Estimates, from a fitted model

Each compound, then its ML-estimated volume per atom [Å³]
NaLi8BiC4O4: 12.7
InAlS3: 23
Cu6NiO8: 10.8
Fe2Ag2S3O12: 12.4
SmFeSe2ClO6: 15.6
FePAg4O6: 13.3
MnAs3H4Se6N: 19.6
Cu2H3O10RbSe2: 12.2
TbCaCuS3: 21
TiZnC2N3F5 [Imma]: 13.7
CsSmPdO3: 17.3
Co2Te3MoO13: 12.7
CeEuI4: 39
LaHfNbO6 [Pnma]: 13.4
K4SrV2GeS9: 26
VC4I4O6F: 22